Compound; Symmetry; Case; Theory; Remark; Result
monolayer WSSe (S side down) on NiSi2(110); -; -; ML-r²SCAN+rVV10 with HSE06 band edges; this method failed a lab check; n-type Schottky barrier height 0.87 eV
TiLaClF6; P21/m; fluorine vacancy; ML-DD-RSH-CAM; further charges may be stable; E(0/+) - E_VBM 4.63 eV